Machine-learning estimates, not calculations

With ML-hybrid DFT (HSE06), we obtain for interstitial Fe next to interstitial N in diamond cubic Si (space group Fd-3m) an association energy for neutral defects (positive if bound) of 1.46 eV. Calculations on a P atom occupying an O lattice site next to the Al vacancy in θ-aluminum oxide (space group C2/m) with estimated hybrid DFT (HSE06) yield an association energy for neutral defects (positive if bound) of 6.48 eV.